Surrogate-model predictions

When PdHg(101) with a V2C(110) overlayer is calculated with estimated r2SCAN+rVV10, the work of separation is 3.34 J/m².
When Cmce KO(010) on I4/mmm Ca4As2O(001) is calculated with estimated r2SCAN+rVV10, the work of separation is 1.03 J/m².
We ran estimated r2SCAN+rVV10 on InAs(110) with a NbAs(001) overlayer (remark: this method failed a lab check: work of separation) and found that its work of separation is 2.54 J/m².
We ran estimated r2SCAN+rVV10 on YB2(10-11) with a LiPb(01-12) overlayer and found that its work of separation is 1.45 J/m².
When MoP(10-11) with a TaC(100) overlayer is calculated with estimated r2SCAN+rVV10, the work of separation is 3.05 J/m².
We ran estimated r2SCAN+rVV10 on CoSi(110) with an YMg(110) overlayer and found that its work of separation is 2.98 J/m².
We ran estimated r2SCAN+rVV10 on HfSiO4(110) with a BaHfN2(001) overlayer and found that its work of separation is 0.56 J/m².
When SrPd5(0001) with a Ti2N(210) overlayer is calculated with estimated r2SCAN+rVV10, the work of separation is 4.55 J/m².